Estimates for ideal, clean interfaces

Within ML-r2SCAN+rVV10, I-42m Cu2WS4(001) grown on P-43m Cu3TaS4(110) is found to have a work of separation of 0.5 J/m².
P-62m TaN(10-10) on Cm ScAl3N4(010) [wurtzite (11-20)] was studied in ML-r2SCAN+rVV10 (remark: this method failed a lab check: work of separation), where its work of separation equals 2.7 J/m².